These calculated values have been blurred a little, so none is exact.

Checked the approximate r2SCAN+rVV10 with HSE06 band edges conduction offset (film less substrate) for F4̄3m SiGe (110) covered by I4̄2m Ag₂ZnSnS₄ (001) and got -0.11 eV.
Approximate r2SCAN+rVV10 with HSE06 band edges | P6₃mc AlN (112̄0) covered by Fdd2 PdF₄ (100) | conduction offset (film less substrate) | -3.4 eV
Evaluating the conduction offset (film less substrate) for I-42d MgGeP2(100) on I-42d SiO2(110) with approximate r2SCAN+rVV10 with HSE06 band edges gives -1.83 eV.
For Fm3̄m PbSe (111) covered by Cmcm Al₂TiO₅ (011), the conduction offset (film less substrate) at the approximate r2SCAN+rVV10 with HSE06 band edges level of theory is about 0.9 eV.
The approximate r2SCAN+rVV10 with HSE06 band edges result for the conduction offset (film less substrate) of F4̄3m CuCl (100) covered by P4₂/nmc HfO₂ (100) is about 0.29 eV.
Entry for Cmc21 Gd3GaO6(110) on P42/nmc ZrO2(100) (remark: 4f levels left out): approximate r2SCAN+rVV10 with HSE06 band edges conduction offset (film less substrate) = about 0.55 eV.
